* LiAg$_{4}$Se$_{8}$ (F$\bar{4}$3m, cubic), (100) slab: ML-r2SCAN meta-GGA (r2SCAN) adsorption energy for *H -0.2 eV
* Mo$_{3}$AlC$_{2}$ MAX phase, neutral carbon vacancy (V$_\text{C}$), carbon-rich environment: ML-r2SCAN ΔE$_{f}$ -0.1 eV
* Rb$_{6}$YEr$_{3}$Hf$_{2}$S$_{12}$ (C2/m, monoclinic): ML-r2SCAN+rVV10 (remark: 4f levels left out) predicted E$_{g}$ 0.0 eV
* P4/mmm MnIr(112) on P63/mmc WS2(0001): ML-r2SCAN+rVV10 with HSE06 band edges (remark: this method failed a lab check) Schottky barrier Φ$_{n}$ 0.6 eV
* BiSc0.5In0.5O3/Sr0.5Ca0.5ZrO3 on BiSc0.5In0.5O3(001): an ML model of a dielectric-dependent hybrid + spin-orbit coupling (remark: this method failed a lab check) valence band offset of BiSc$_{0.5}$In$_{0.5}$O$_{3}$ with respect to Sr$_{0.5}$Ca$_{0.5}$ZrO$_{3}$ 1.2 eV
* Zr8OsW15O64 (R3), (01-15) surface, from the bulk band edges: ML-r2SCAN VBM depth below vacuum 6.8 eV
* PdGa2Se4 (C2/m): ML-r2SCAN and r2SCAN+rVV10 low-frequency dielectric constant 12
* amorphous Bi43Te31Pb14Co12 oxide: ML-r2SCAN+rVV10 (remark: a learned potential made the glass) ΔE$_{form}$ -1.3 eV atom⁻¹